Working with Rb6Mn3SeCl16? Remember its ML-estimated linear thermal expansion coefficient is 32.7 10⁻⁶/K.